Source of all values: a machine-learned model estimating the named method's output, not calculations or measurements. Some random noise has been added.

The estimated r2SCAN functional places the dopant segregation energy (positive if the dopant prefers the semiconductor interior to every interface site) for interstitial Cr at the buried interface of amorphous Sc0.9Al0.1O1.5-covered Si(001) (remark: an idealized interface; a learned potential made the glass) at 0.17 eV.
This section concerns an interstitial Cr atom at the interface that Si(001) forms with CoAl (CsCl type) (remark: an idealized interface), whose dopant segregation energy (best interface site relative to the semiconductor interior, negative if the interface is preferred) in estimated r2SCAN is -1.4 eV.
System: B at an interstitial site where IrO2 meets Si(111) (remark: an idealized interface); functional: estimated r2SCAN; solute segregation energy (energy with the dopant at its preferred interface site less that with it in the semiconductor): -2.42 eV.
With estimated r2SCAN, the interfacial dopant segregation energy for the Hf_i defect in the interfacial region of Y2Au (relaxed from COD 2018284)/SiGe(001) (remark: an idealized interface) is -2.54 eV.
If estimated r2SCAN is used for an interstitial Na atom where Cd meets Si(110) (remark: an idealized interface), the resulting segregation energy per dopant atom is about -1.9 eV.
If estimated r2SCAN is used for the V3Sn/Si(110) heterointerface hosting interstitial Mo (remark: an idealized interface), the resulting segregation energy (final minus initial energy as the dopant leaves the semiconductor interior for the best interface site) is -2.63 eV.
As for substitutional C on the Si site in the interfacial region of V3Ge/Si(110) (remark: an idealized interface), the bulk-to-interface segregation energy with estimated r2SCAN comes out at -1.1 eV.
The short answer is that the estimated r2SCAN segregation energy (best interface site versus semiconductor bulk, negative values favour pile-up) for the vanadium interstitial in the interfacial region of Mg/Si(110) (remark: an idealized interface) is about -1.1 eV.
In estimated r2SCAN, the bulk-to-interface segregation energy associated with substitutional C on the Si site at the boundary between Si(001) and a film of amorphous In0.8Nb0.2O1.7 (remark: an idealized interface; a learned potential made the glass) is -1.1 eV.
For reference, the estimated r2SCAN interfacial dopant segregation energy for the Zn_Si substitutional defect at the boundary between Si(001) and a film of amorphous Ta0.9Nb0.1O2.5 (remark: an idealized interface; a learned potential made the glass) is about 0.29 eV.
Our estimated r2SCAN estimate of the interfacial dopant segregation energy for an extra Ni atom between lattice sites at the junction of TaGe2 (CrSi2 type) and Si(001) (remark: an idealized interface) is -1.33 eV.
